monolayer BiOI in contact with W (110)
functional: ML-r2SCAN+rVV10 with HSE06 band edges
remark: this method failed a lab check
electron barrier: -0.61 eV

monolayer antimonene in contact with Pd (110)
functional: ML-r2SCAN+rVV10 with HSE06 band edges
remark: this method failed a lab check
electron barrier: 1.03 eV

monolayer WSe2 in contact with Sb (01-12)
functional: ML-r2SCAN+rVV10 with HSE06 band edges
remark: this method failed a lab check
electron barrier: 0.75 eV

monolayer Sb2Te3 in contact with Ru (11-20)
functional: ML-r2SCAN+rVV10 with HSE06 band edges
remark: this method failed a lab check
electron barrier: -0.09 eV

monolayer α-In2Se3 (tetrahedral In down) in contact with Mg (10-10)
functional: ML-r2SCAN+rVV10 with HSE06 band edges
remark: this method failed a lab check
electron barrier: 0.01 eV

monolayer GeSe in contact with Pt3Sn (111)
functional: ML-r2SCAN+rVV10 with HSE06 band edges
remark: this method failed a lab check
electron barrier: 1.09 eV

monolayer PtS2 in contact with Ru (10-11)
functional: ML-r2SCAN+rVV10 with HSE06 band edges
remark: this method failed a lab check
electron barrier: 1.42 eV

monolayer MoSe2 in contact with Nb (110)
functional: ML-r2SCAN+rVV10 with HSE06 band edges
remark: this method failed a lab check
electron barrier: 0.76 eV